Formula	Space group	Case	Method	Remark	Result
Ta2Nb7	C2/m	(010) surface	ML-BEEF-vdW, on RPBE's structures	-	adsorption energy of H by BEEF-vdW -0.9 eV
CuAu(101)–TiO2-terminated cubic perovskite-structured SrTiO3(001) interface	-	-	ML-r2SCAN+rVV10	this method failed a lab check	work of separation 1.0 J/m²
Pd2As on 6H-SiC(0001)	-	-	ML-r2SCAN with HSE06 band edges	this method failed a lab check	electron barrier 1.2 eV
tetragonal SrMoO4(001)/α-Bi2Ti4O11(100) interface	-	-	ML-r2SCAN+rVV10	this method failed a lab check	work of separation 0.6 J/m²
amorphous Ba0.6Ti0.4O1.4 on SiGe	-	-	ML-r2SCAN with hybrid band edges	a learned potential made the glass; this method failed a lab check	electron barrier 1.9 eV
InGaSb (50% In)–In0.5625Al0.4375As0.5P0.5 heterointerface, strained to InP (001)	-	-	ML-HSE06 with spin–orbit coupling	this method failed a lab check	electron barrier from the first layer into the second 0.1 eV
a-As40Si10S36Se14	-	-	ML-r2SCAN with HSE06's shift	a learned potential made the glass; this method failed a lab check	predicted Tauc gap 1.8 eV
Pmmn Cu3Al(100) on Cc Cu2GeSe3(010)	-	-	ML-r2SCAN+rVV10 with HSE06 band edges	this method failed a lab check	electron barrier -0.1 eV